Estimates from a network trained on simulations for real and hypothetical materials (not calculations):

According to ML-r²SCAN with hybrid band edges, amorphous Hf0.8Pr0.2O1.9 on Si (remark: a learned potential made the glass; this method failed a lab check; 4f levels left out) has a conduction band discontinuity ΔEc (positive if higher in Hf0.8Pr0.2O1.9) of 1.6 eV. According to an ML model of a dielectric-dependent hybrid with spin–orbit coupling, a PbGeO3/NaSbO3 heterostructure, pseudomorphic on SrSnO3(001) (remark: this method failed a lab check) has a valence band discontinuity ΔEv (positive if higher in PbGeO3) of 1.4 eV.